These calculated values have been blurred a little, so none is exact.

Our approximate hybrid DFT (HSE06) estimate of the metastable (3−/2−) thermodynamic transition level below the conduction band edge for the Ca_Zr–Ge_Zr pair in monoclinic ZrO2 (P2_1/c) is about 0.56 eV.
For the Au_Si–Bi_Si pair in diamond cubic Si (Fd-3m), approximate DFT (r2SCAN) gives the binding energy (energy released on pairing) for (Au_Si–Bi_Si)⁰ formed from Au_Si¹⁻ + Bi_Si¹⁺ as about 0.49 eV.
Question: For the Mg_Ga–O_As pair in zinc blende GaAs, what is the binding energy (energy released on pairing) for neutral pair from neutral constituents in approximate hybrid DFT (HSE06)? Answer: about 2.38 eV.
Question: For the C_O–Ta_Hf pair in monoclinic HfZrO4 (Pc, chemically ordered alloy), what is the (1−/3+) thermodynamic transition level above the valence band edge in approximate PBE0? Answer: 3.49 eV.
Our approximate HSE06 + SOC estimate of the CBM of Hg0.4375Zn0.0625Mg0.5Se0.3125Te0.6875 relative to Hg0.0625Cd0.75Mg0.1875Se0.3125Te0.6875 for the junction between Hg0.0625Cd0.75Mg0.1875Se0.3125Te0.6875 and Hg0.4375Zn0.0625Mg0.5Se0.3125Te0.6875 on a (001) MgS0.125Te0.875 substrate is about -0.07 eV.
According to approximate HSE06 + SOC, the VBM of InAs relative to In0.625Al0.375P for InAs/In0.625Al0.375P on InP(001) equals about 0.66 eV.
If approximate hybrid DFT (HSE06) is used for W on In's site next to interstitial F in InGaZnO4 (P2/m, an ordered alloy), the resulting (1+/2+) thermodynamic transition level below the conduction band edge is 0.4 eV.
Note that the approximate hybrid DFT (HSE06) binding energy (energy released on pairing) for neutral pair from neutral constituents for the Ga_Al–H_i pair in wurtzite AlN is about -0.04 eV.
For the C_O–F_O pair in monoclinic HfZrO4 (Pc, chemically ordered alloy), the (1+/3+) thermodynamic transition level below the conduction band edge expected from approximate hybrid DFT (HSE06) is about 3.15 eV.
The approximate hybrid DFT (HSE06) functional places the binding energy (energy released on pairing) for neutral pair from neutral constituents for Cl on O's site next to interstitial O in α-Al2O3 (R-3c) at 4.3 eV.
This section concerns N on O's site next to N on O's site in theta-Al2O3 (C2/m), whose binding energy (energy released on pairing) for (N_O–N_O)³⁺ formed from N_O¹⁺ + N_O²⁺ in approximate PBE0 is 2.94 eV.
For the interface between Nb3Ga2 and AlGaAs2 (001) (remark: this method failed its lab check), the barrier height ΦBp at the approximate r2SCAN with HSE06 band edges level of theory is 0.64 eV.
